Estimates, from a fitted model

For each compound: ML-estimated thermal conductivity [W m⁻¹ K⁻¹]; ML-estimated enthalpy of formation [eV/atom]; ML-estimated Debye temperature [K]; ML-estimated maximum zone-centre phonon frequency [wavenumbers]
SrSn3: 13, -0.49, 196, 148
BaTm2Pd3Se6S4: 1.5, -1.12, 217, 355
AlZnSnAsP₂: 4.3, -0.41, 354, 411
Nb₃P₂S₁₂: 2.9, -0.70, 224, 649
LuCa₂SbS₆: 1.1, -1.64, 278, 357
BeSiAs2: 63, -0.29, 457, 553
SiAg₂S₃: 0.27, -0.49, 221, 580
tetragonal BeSnAs₂ [I4̄2d, tetragonal]: 11, -0.19, 347, 548